Rough figures, taken from calculations and perturbed at random

{"compound": "monoclinic HfO2", "system": "H interstitial and a vacant Hf site side by side", "method": "approximate HSE06", "remark": "v_Hf(-4) may not be converged", "binding energy (positive if they attract) (v_Hf(-4) + H_i(+1) → v_Hf–H_i(-3)) [eV]": 2.59}
{"compound": "diamond-cubic Ge", "system": "C-on-Ge substitution next to an empty Ge lattice site", "method": "approximate HSE06", "binding energy of the complex formed via C_Ge(0) + v_Ge(-3) → C_Ge–v_Ge(-3) [eV]": -0.42}